Estimates for ideal, clean interfaces

With ML-r2SCAN+rVV10, we obtain for tetragonal AgIn<sub>5</sub>Se<sub>8</sub> (001) grown on orthorhombic KAuO<sub>2</sub> (010) a work of separation of 0.4 J/m².

With ML-r2SCAN+rVV10, we obtain for P-3m1 Li2CeN2(0001) on C2221 Y3TaO7(110) a work of separation of 1.22 J/m².

With ML-r2SCAN+rVV10, we obtain for orthorhombic Ag<sub>3</sub>AsS<sub>4</sub> (010) grown on tetragonal Bi<sub>2</sub>O<sub>2</sub>Te (101) a work of separation of 0.44 J/m².

With ML-r2SCAN+rVV10, we obtain for Sr<sub>2</sub>TiO<sub>4</sub> (001) with a Pt (001) overlayer (remark: this method failed a lab check: a work of adhesion's change between two substrates) a work of separation of 1.41 J/m².

Calculations on I4/mcm Mo5Si3(100) on Fm-3m ThGe(100) with ML-r2SCAN+rVV10 yield a work of separation of 3.07 J/m².

With ML-r2SCAN+rVV10, we obtain for cubic ScSe (100) grown on tetragonal Mo<sub>2</sub>N (001) a work of separation of 1.66 J/m².

With ML-r2SCAN+rVV10, we obtain for orthorhombic Sr<sub>2</sub>SnS<sub>4</sub> (010) grown on tetragonal ZnSnAs<sub>2</sub> (110) a work of separation of 0.62 J/m².

Calculations on tetragonal MnAl (001) grown on tetragonal Mo<sub>2</sub>B (211) with ML-r2SCAN+rVV10 yield a work of separation of 4.34 J/m².

With ML-r2SCAN+rVV10, we obtain for MgGa<sub>2</sub>O<sub>4</sub> (001) with a Zr (0001) overlayer (remark: this method failed a lab check: a work of adhesion's change between two substrates) a work of separation of 2.37 J/m².

With ML-r2SCAN+rVV10, we obtain for cubic CdS (100) grown on orthorhombic CaZrO<sub>3</sub> (010) a work of separation of 1.18 J/m².

With ML-r2SCAN+rVV10, we obtain for orthorhombic RuP<sub>2</sub> (010) grown on tetragonal Ba<sub>2</sub>TiSi<sub>2</sub>O<sub>8</sub> (100) a work of separation of 1.01 J/m².

With ML-r2SCAN+rVV10, we obtain for hexagonal WN (0001) grown on trigonal Tm<sub>2</sub>O<sub>2</sub>S (0001) (remark: this method failed a lab check: work of separation) a work of separation of 2.69 J/m².

Calculations on trigonal AlAsO<sub>4</sub> (10-12) grown on cubic CaO (100) with ML-r2SCAN+rVV10 yield a work of separation of 1.58 J/m².

Calculations on P4/nmm SrHCl(001) on C2/m BiSe2(100) with ML-r2SCAN+rVV10 yield a work of separation of 0.38 J/m².

With ML-r2SCAN+rVV10, we obtain for rhombohedral PdCoO<sub>2</sub> (01-15) grown on cubic AgBr (100) (remark: this method failed a lab check: work of separation) a work of separation of 1.24 J/m².

Calculations on hexagonal Ni<sub>3</sub>N (11-21) grown on orthorhombic Li<sub>2</sub>PdO<sub>2</sub> (001) with ML-r2SCAN+rVV10 (remark: this method failed a lab check: work of separation) yield a work of separation of 0.99 J/m².

With ML-r2SCAN+rVV10, we obtain for hexagonal Pt<sub>2</sub>Ge (10-10) grown on cubic MgAg (110) a work of separation of 2.77 J/m².

Calculations on cubic Ca (111) grown on orthorhombic FeAs<sub>2</sub> (010) with ML-r2SCAN+rVV10 (remark: this method failed a lab check: work of separation) yield a work of separation of 1.98 J/m².

Calculations on tetragonal FeNi (001) grown on tetragonal CoSn<sub>2</sub> (101) with ML-r2SCAN+rVV10 yield a work of separation of 2.78 J/m².

Calculations on cubic Pd (111) grown on W (111) [Pm-3n] with ML-r2SCAN+rVV10 yield a work of separation of 5.57 J/m².

With ML-r2SCAN+rVV10, we obtain for cubic Cu (111) grown on orthorhombic TiB (001) a work of separation of 3.56 J/m².

Calculations on rhombohedral Ni<sub>3</sub>C (01-12) grown on orthorhombic CaTi<sub>2</sub>O<sub>4</sub> (010) with ML-r2SCAN+rVV10 yield a work of separation of 2.6 J/m².

Calculations on cubic CdTe (110) grown on rhombohedral NaTmS<sub>2</sub> (0001) with ML-r2SCAN+rVV10 yield a work of separation of 0.27 J/m².

With ML-r2SCAN+rVV10, we obtain for trigonal CaCd<sub>2</sub>As<sub>2</sub> (10-11) grown on orthorhombic Bi<sub>2</sub>TeO<sub>6</sub> (110) a work of separation of 1.12 J/m².

Calculations on orthorhombic Sr<sub>2</sub>SnS<sub>4</sub> (010) grown on orthorhombic KNbO<sub>3</sub> (010) with ML-r2SCAN+rVV10 yield a work of separation of 0.98 J/m².

Calculations on I4/mcm Ta2Ni(101) on Fm-3m TiN(100) with ML-r2SCAN+rVV10 yield a work of separation of 3.34 J/m².

Calculations on hexagonal Ti<sub>2</sub>GaN (0001) grown on cubic InAs (111)A with ML-r2SCAN+rVV10 (remark: this method failed a lab check: work of separation) yield a work of separation of 3.25 J/m².

Calculations on Pnma PdGe(111) on Cmmm Nb5B6(010) with ML-r2SCAN+rVV10 yield a work of separation of 3.58 J/m².

Calculations on Fm-3m NiSi2(111) on P63/mmc Hf(10-11) with ML-r2SCAN+rVV10 yield a work of separation of 3.78 J/m².

Calculations on tetragonal Ti<sub>5</sub>Si<sub>4</sub> (001) grown on cubic LaS (100) with ML-r2SCAN+rVV10 yield a work of separation of 1.68 J/m².

Calculations on cubic Pb (100) grown on orthorhombic Y<sub>3</sub>Ge<sub>5</sub> (001) with ML-r2SCAN+rVV10 yield a work of separation of 0.96 J/m².

With ML-r2SCAN+rVV10, we obtain for orthorhombic YSi (111) grown on cubic AuZn (110) a work of separation of 2.15 J/m².